These calculated values have been blurred a little, so none is exact

cubic InP (F-43m), Si occupying one In site next to a single S atom replacing P by approximate HSE06 => energy of the +2/+1 transition above the valence band top 0.9 eV
α-Al2O3, Cl-on-O substitution paired with a single Ge atom replacing Al at nearest-neighbour distance by approximate HSE06 => -1/-2 charge-state transition energy above the VBM 7.27 eV
zircon-type ZrSiO4, single Al atom replacing Si as a nearest neighbour of La occupying one Zr site by approximate HSE06 => -1/-2 charge-state transition energy above the VBM 1.28 eV
zinc-blende GaP, extra, interstitial hydrogen atom beside the phosphorus vacancy by approximate HSE06 (remark: v_P–H_i(-2) can rearrange into a lower defect; v_P–H_i can rearrange into a lower defect) => transition level above valence band (-1/-2) 1.52 eV
rhombohedral LaAlO3, nearest-neighbour configuration of substitutional Ca on the La site and a single N atom replacing O by approximate HSE06 => ε(+4/+3) referenced to the valence band edge 0.89 eV
4H-SiC, scandium in place of one silicon atom by approximate HSE06 (remark: at or just beyond a band edge in HSE06) => transition level above valence band (+1/0) 0.03 eV
zinc-blende GaAs (F-43m), Se_As-V_As pair by approximate HSE06 (remark: the host may rearrange around Se_As–v_As(0); Se_As–v_As can rearrange into a lower defect) => thermodynamic charge transition level (+2/0) from the valence band 0.55 eV
c-Si, Au on Si's site next to interstitial Cr by approximate HSE06 => 0/-1 charge-state transition energy above the VBM 1.1 eV
Hf0.5Zr0.5O2 in hafnia's polar orthorhombic form, with Hf and Zr in alternate (001) planes, Ta_Hf-H_i complex by approximate HSE06 => ε(0/-1) referenced to the valence band edge 4.41 eV
monoclinic ZrO2, Ge on Zr's site next to interstitial O by approximate HSE06 => transition level above valence band (+1/0) 1.8 eV
zinc-blende CdTe, In on Cd's site next to interstitial H by approximate HSE06 => +2/0 ionization level above the VBM 0.77 eV
ferroelectric orthorhombic HfO2, La on Hf's site next to Mg on Hf's site by approximate HSE06 => -1/-3 charge-state transition energy above the VBM 1.99 eV